## 77.7ZrO2–16TiO2–6.4Sc2O3 glass (mol%)
ML-r²SCAN+rVV10 results
remark: a learned potential made the glass
Young's modulus of elasticity: 139 GPa

## BaC2NiO6 [R-3, rhombohedral]
ML-r²SCANh results
remark: without LO-TO splitting
highest phonon wavenumber at q = 0 (without LO–TO splitting): 1455 cm-1

## Zn(10-10)/ML MoSi2N4 contact
ML-r²SCAN+rVV10 with HSE06 band edges results
remark: this method failed a lab check
electron barrier height: 0.55 eV

## LuPd2 contact to Ge(111)
ML-r2SCAN results
interface energy per unit area: 0.29 J/m²

## Ir3O14Pb4 [Cmmm, orthorhombic], (100) surface plane
an ML model of the study of adsorption in HSE06 (starting from r²SCAN's structures) results
OH adsorption energy (HSE06): 1.50 eV

## CuAu(101) coating on LiAlO2(100) (γ-LiAlO2 type)
ML-r²SCAN+rVV10 results
remark: this method failed a lab check
work of separation: 0.55 J/m²

## Hg3O11Pb2V3 [P2_12_12_1, orthorhombic], (012) surface plane, from the bulk band edges
ML-r2SCAN results
ionization energy: 6.01 eV

## As3Sr2Zn2 [C2/m, monoclinic], Cu_i defect, defect formation energy minimized over growth conditions
ML-r²SCAN with HSE06 band edges results
remark: further charges may be stable
midgap formation energy: 1.20 eV

## O7Sr2Te2 [Fd-3m, cubic], neutral V_O defect, in the oxygen-rich limit
ML-r2SCAN results
defect formation enthalpy ΔHf: 1.27 eV

## Pd2Zr3 [P4/mbm, tetragonal]
ML-r2SCAN results
unscreened plasma frequency ωp from the r²SCAN functional: 2.60 eV

## amorphous Ge95Al5 oxynitride with 37% N
an ML model of a learned potential results
density: 3.83 g/cm3

## NO2SmTi [Pmc2_1, orthorhombic], Ba_Ti defect, defect formation energy minimized over growth conditions
ML-r²SCAN with HSE06 band edges results
remark: further charges may be stable
midgap formation energy: 5.90 eV